# Surrogate-model predictions (not first-principles results)

compound  symmetry  method  remark  result
Ti$_2$Mn  Cmme  ML-r²SCAN  -  bulk modulus 106 GPa
Pt$_2$Si in contact with 3C-SiC(100)  -  ML-r2SCAN with HSE06 band edges  this method failed a lab check  electron barrier 0.56 eV